Calculated results with some random noise added

{"compound": "monoclinic HfO2", "system": "N_O-Ta_Hf complex", "method": "approximate HSE06", "stabilization energy of the pair in N_O(-1) + Ta_Hf(0) → N_O–Ta_Hf(-1) [eV]": 0.4}